Calculated results with some random noise added

[approximate HSE06] w-AlN, Ti occupying one Al site as a nearest neighbour of a single H interstitial: position of the -1/-2 level above the VBM = 5.92 eV
[approximate HSE06] monoclinic HfO2, nearest-neighbor pair of In replacing a Hf atom and C in place of one O atom (remark: the host may rearrange around C_O–In_Hf(+5)): transition level above valence band (+5/+3) = 2.31 eV
[approximate HSE06] InGaZnO4 (space group P2/m), nearest-neighbor pair of a Li_Zn substitution and hafnium in place of one indium atom, an ordered alloy: reaction energy gain for Hf_In(+1) + Li_Zn(+1) → Hf_In–Li_Zn(+2) = 0.01 eV
[approximate HSE06] wurtzite GaN, beryllium at a gallium site paired with indium replacing a gallium atom: stabilization energy of the pair in Be_Ga(-1) + In_Ga(0) → Be_Ga–In_Ga(-1) = 0.18 eV
[approximate HSE06] HfZrO4 (space group Pc), carbon substituting for oxygen, an ordered alloy: +2/-2 level relative to the VBM = 3.16 eV
[approximate HSE06] monoclinic ZrO2, Ca on Zr's site next to Ga on Zr's site (remark: the host may rearrange around Ca_Zr–Ga_Zr(+1); a lower state of Ca_Zr–Ga_Zr(+1) may be missing; the host may rearrange around Ca_Zr(0); the host may rearrange around Ga_Zr(+2)): equilibrium binding energy at the host's own trapped hole's level = 1.22 eV